# ML estimates for possibly hypothetical materials

ML-DFT-r2SCAN predicts that Li$_2$Zn$_{12}$Ga$_3$Pt$_9$ in P4/mmm, No. 123 has a bulk elastic modulus of 146 GPa.
ML-r²SCAN+rVV10 on a learned potential's paths gives O migration by the interstitial mechanism in HgZnO2 in P-4m2 (path: the easiest) a diffusion barrier of 0.77 eV.
ML-r²SCAN+rVV10 gives MoIr$_2$O$_7$ in P2$_1$, No. 4 a predicted band-gap energy of 0.00 eV.
ML-DFT-r2SCAN predicts that Sr$_2$PuUAs$_3$N$_5$ in Cmm2, No. 35 has a bulk elastic modulus of 72 GPa.